# Approximate values from a learned model for known or invented materials (not calculations)

4H silicon carbide (11-20) with a t-HfO2 (100) overlayer
functional: ML-r2SCAN+rVV10 with HSE06 band edges
hole barrier from HfO2 into SiC: -3.09 eV

R-3m Sr2NBr(0001) on P21 HfZrO4(001) [ferroelectric hafnia (100)]
functional: ML-r2SCAN+rVV10 with HSE06 band edges
hole barrier from Sr2NBr into HfZrO4: 2.66 eV

tetragonal lanthanum copper oxysulfide (102) with a cubic cadmium sulfide (100) overlayer
functional: ML-r2SCAN+rVV10 with HSE06 band edges
hole barrier from CdS into LaCuOS: -1.12 eV

tetragonal Ba2ZrO4 (001) with a tetragonal BST50 (100) [perovskite (110)] overlayer
functional: ML-r2SCAN+rVV10 with HSE06 band edges
hole barrier from BaSrTi2O6 into Ba2ZrO4: -0.69 eV

C2/m ZnV2O6(10-1) on Cmc21 Bi2GeO5(100)
functional: ML-r2SCAN+rVV10 with HSE06 band edges
hole barrier from ZnV2O6 into Bi2GeO5: -0.05 eV

α-B6O (10-11) with an orthorhombic indium(I) bromide (110) overlayer
functional: ML-r2SCAN+rVV10 with HSE06 band edges
hole barrier from InBr into B6O: 0.74 eV

monoclinic Sb2AsS2 (20-1) with an orthorhombic zinc silicon nitride (010) overlayer
functional: ML-r2SCAN+rVV10 with HSE06 band edges
hole barrier from ZnSiN2 into Sb2AsS2: -2.22 eV

rhombohedral antimony triiodide (0001) with a cubic sodium chloride (100) overlayer
functional: ML-r2SCAN+rVV10 with HSE06 band edges
hole barrier from NaCl into SbI3: -1.36 eV

rhombohedral alumina (0001) with a hexagonal sodium antimonide (10-10) overlayer
functional: ML-r2SCAN+rVV10 with HSE06 band edges
hole barrier from Na3Sb into Al2O3: 3.59 eV

NaCl-type lithium hydride (100) with a cubic potassium chloride (100) overlayer
functional: ML-r2SCAN+rVV10 with HSE06 band edges
hole barrier from KCl into LiH: -2.75 eV

orthorhombic potassium aurate (011) with an orthorhombic calcium chloride (100) overlayer
functional: ML-r2SCAN+rVV10 with HSE06 band edges
hole barrier from CaCl2 into KAuO2: -1.31 eV

orthorhombic germanium monosulfide (100) with a rhombohedral copper aluminum oxide (01-12) overlayer
functional: ML-r2SCAN+rVV10 with HSE06 band edges
hole barrier from CuAlO2 into GeS: -0.68 eV

cubic rubidium telluride (110) with a cubic cesium tellurium chloride (100) overlayer
functional: ML-r2SCAN+rVV10 with HSE06 band edges
hole barrier from Cs2TeCl6 into Rb2Te: -1.84 eV

cubic barium stannate (110) with a tetragonal Rb2CaH4 (001) overlayer, fit 3
functional: ML-r2SCAN+rVV10 with HSE06 band edges
hole barrier from Rb2CaH4 into BaSnO3: 2.02 eV

rutile palladium dioxide (101) with a tetragonal cadmium diarsenide (110) overlayer
functional: ML-r2SCAN+rVV10 with HSE06 band edges
hole barrier from CdAs2 into PdO2: 0.88 eV

P31c Si3N4(10-10) on P21/c Ba3MoO6(010)
functional: ML-r2SCAN+rVV10 with HSE06 band edges
hole barrier from Si3N4 into Ba3MoO6: 1.31 eV

I4/mmm CaO2(001) on Pnma Mg2SiO4(010)
functional: ML-r2SCAN+rVV10 with HSE06 band edges
hole barrier from CaO2 into Mg2SiO4: 0.97 eV

orthorhombic molybdenum trioxide (100) with a tetragonal bismuth oxyfluoride (001) overlayer
functional: ML-r2SCAN+rVV10 with HSE06 band edges
hole barrier from BiOF into MoO3: 2.02 eV

tetragonal zinc silicon arsenide (110) with an orthorhombic germanium selenide (100) overlayer
functional: ML-r2SCAN+rVV10 with HSE06 band edges
hole barrier from GeSe into ZnSiAs2: -0.05 eV

Pm-3m KZnF3(110) on Pnma SrSnO3(010)
functional: ML-r2SCAN+rVV10 with HSE06 band edges
hole barrier from KZnF3 into SrSnO3: -1.36 eV

trigonal silica (10-10) with a trigonal lanthanum oxyselenide (0001) overlayer
functional: ML-r2SCAN+rVV10 with HSE06 band edges
hole barrier from La2O2Se into SiO2: 2.94 eV

Pnma GeS(001) on P3121 GeO2(10-11)
functional: ML-r2SCAN+rVV10 with HSE06 band edges
hole barrier from GeS into GeO2: 3.72 eV

P-43m Cu3NbSe4(110) on F-43m ZnSe(111)A
functional: ML-r2SCAN+rVV10 with HSE06 band edges
hole barrier from Cu3NbSe4 into ZnSe: 0.06 eV

F-43m GaAs(111)B on P-3m1 ZrS2(0001)
functional: ML-r2SCAN+rVV10 with HSE06 band edges
hole barrier from GaAs into ZrS2: 1.43 eV